Crystal & Space group & Functional & Remark & Result \\
\hline
LiF(100) [Fm-3m] on RbErS2(0001) [R-3m] & - & ML-r2SCAN+rVV10 with HSE06 band edges & 4f levels left out & valence offset (film less substrate) -7.06 eV \\
GaSb(001)/HfAl3 interface & - & ML-r2SCAN & - & interface energy 1.09 J/m² \\
triclinic CoAuF6 & P-1 & ML-r2SCAN+U+rVV10 & - & electron effective mass 4.1 electron masses \\
Bi(0001)/C54-type TiSi2(010) interface & - & ML-r2SCAN+rVV10 & this method failed a lab check & work of separation 0.84 J/m² \\
Ca2Ge2PbO9 & C2/c & ML-r2SCAN & - & electron effective mass 0.79 electron masses \\
orthorhombic Mg2CoGe6(001) & Cmce & ML-r2SCAN & - & surface energy 0.87 J/m² \\
HfZrTiNi4As4 & Pm & ML-r2SCAN & - & plasma frequency 1.01 eV \\
interface of PbHfxTi1−xO3 (x = 0.25) with SrTiO3, strained to Ba0.5Sr0.5TiO3 (001) & - & an ML model of a dielectric-dependent hybrid+SOC & this method failed a lab check & electron barrier from the first layer into the second 0.19 eV \\
AgCuTiS3 & P21/m & ML-r2SCAN+rVV10 & - & electron effective mass 1.28 electron masses \\
Hf(0001)/YAlO3(001) interface & - & ML-r2SCAN+rVV10 with HSE06 band edges & - & electron barrier 2.60 eV \\
monoclinic W3Cr(31-1) & C2/m & ML-r2SCAN & - & surface energy 3.50 J/m² \\
monoclinic C14H18N4(10-1) & P21/c & ML-r2SCAN & - & ionization energy 4.83 eV \\